Estimates for ideal, clean interfaces

formula & functional & remark & work of separation [J/m²] \\
\hline
Fm-3m Ir (110)/P6_3/mmc Na3P (0001) interface & ML-estimated r2SCAN+rVV10 & this method failed a lab check: work of separation & 1.86 \\
Pnma NiGe (101)/P-3m1 AgScSe2 (0001) interface & ML-estimated r2SCAN+rVV10 & this method failed a lab check: work of separation & 1.35 \\